Estimates, from a fitted model

For each compound: ML-estimated modulus of elasticity [GPa]; ML-estimated bulk modulus B [GPa]
HoSbO4: 180, 167
Nb10.48Co2.52: 156, 185
Hf0.9W0.1C: 453, 257
ZrTaTiNbCuC5 [Fm-3m]: 364, 239
C3TiWZr [Fm-3m]: 475, 274
Ga0.8Pt3.2: 195, 254
TaNS: 158, 114
Nb0.909B1.95Ge0.05: 524, 291